Estimated by a model fitted to DFT

According to ML-estimated HSE06, the C_O–P_Sn complex in tetragonal rutile O2Sn has a pair binding energy (positive = bound) for C_O^{••••••} + P_Sn^{•} → (C_O-P_Sn)^{•••••••} of -0.33 eV.
According to ML-estimated HSE06, the Sb_B–Y_B complex in zinc-blende AsB has a pair binding energy (positive = bound) for Sb_B^{••} + Y_B^{×} → (Sb_B-Y_B)^{••} of -0.04 eV.
According to ML-HSE06, Si on O's site next to interstitial N in monoclinic HfO2 (P21/c) has a pair binding energy (positive = bound) for Si_O^{×} + N_i′ → (Si_O-N_i)′ of 2.55 eV.
According to ML-predicted HSE06, the Re_Al–Re_Al complex in AlN has a pair binding energy (positive = bound) for neutral pair from neutral constituents of 1.08 eV.
According to ML-HSE06, the Al_Si–Cl_Si complex in Si has a pair binding energy (positive = bound) for Al_Si′ + Cl_Si^{••} → (Al_Si-Cl_Si)^{•} of 1.83 eV.
According to surrogate HSE06, the As_O–S_O complex in alpha-quartz O2Si (#154) has a pair binding energy (positive = bound) for As_O^{•} + S_O^{×} → (As_O-S_O)^{•} of 1.45 eV.
At the ML-HSE06 level, the Ca_Al–Na_i complex in theta-Al2O3 shows a pair binding energy (positive = bound) for Ca_Al^{•} + Na_i^{•} → (Ca_Al-Na_i)^{••} of -0.02 eV.
At the ML-HSE06 level, the Cl_As–F_As complex in AsGa shows a pair binding energy (positive = bound) for Cl_As^{×} + F_As^{×} → (Cl_As-F_As)^{×} of 1.32 eV.
At the ML-predicted HSE06 level, the Mg_Cu–F_i complex in cuprite Cu2O shows a pair binding energy (positive = bound) for Mg_Cu^{•} + F_i′ → (Mg_Cu-F_i)^{×} of 1.14 eV.
According to ML-HSE06, the Hf_In–Sn_Ga complex in CuAu-I ordered In0.5Ga0.5As (#115) (long-range-ordered alloy) has a pair binding energy (positive = bound) for neutral pair from neutral constituents of -0.25 eV.
According to estimated HSE06, the Au_C–Mg_C complex in C (#227) has a pair binding energy (positive = bound) for Au_C′ + Mg_C′′ → (Au_C-Mg_C)′′′ of 2.33 eV.
At the ML-HSE06 level, the Ni_B–Sc_B complex in h-BN shows a pair binding energy (positive = bound) for Fermi energy at mid-gap of 0.44 eV.
According to estimated HSE06, Ti on Si's site next to interstitial Li in 4H-SiC (P63mc) has a pair binding energy (positive = bound) for Ti_Si′ + Li_i^{•} → (Ti_Si-Li_i)^{×} of 1.14 eV.
At the ML-HSE06 level, the Al_Zr–W_Zr complex in monoclinic O2Zr shows a pair binding energy (positive = bound) for Fermi level at the host's own trapped hole's level of 0 eV.
At the ML-estimated HSE06 level, Al on In's site next to Re on In's site in InGaZnO4 (P2/m) (an ordered alloy) shows a pair binding energy (positive = bound) for Al_In^{×} + Re_In^{•••} → (Al_In-Re_In)^{•••} of 0.14 eV.
According to ML-estimated HSE06, the Fe_Zr–V_Zr complex in ordered Hf0.5Zr0.5O2 (#7) (long-range-ordered alloy) has a pair binding energy (positive = bound) for Fe_Zr′′ + V_Zr′′′′ → (Fe_Zr-V_Zr)′′′′′′ of -0.9 eV.